Estimates, from a fitted model

For each compound: ML-estimated Knoop hardness [GPa]; ML-estimated mean atomic volume [Å³/atom]; ML-estimated Young's modulus [GPa]
Pt0.21Rh0.79: 1.01 14.02 340
TaMnNbVMo: 6.8 15.51 210
V3Pd7: 3.53 14.20 220
Sn4Co2S: 3.93 19.19 130
Tl4GeTe3: 1.18 31.1 34
CrFeMgMnNi: 3.52 13.64 150
Hf0.55N0.45B2: 31.1 8.29 515
NdMn3B: 7.5 14.62 150
Ta0.48Mn2.52: 8.1 13.01 220
Sc2FeO4: 8.7 11.89 170
Sb2SB (P63/mmc): 3.65 20.7 73
B1.8RhSi0.2: 17.6 9.34 290
ErTiB4: 19.3 10.09 450
Cs5Mn2F13: 1.47 19.81 21
Sb2S: 1.14 26.7 48
Cu5Ge: 5.4 12.28 130